tetragonal TiGe₂N₄ (No. 122), temperature: 300
functional: ML-r2SCAN meta-GGA
directionally averaged lattice thermal conductivity κl at 300 K for a monoisotopic composition (Peierls–Boltzmann equation, r2SCAN): 49 W/m-K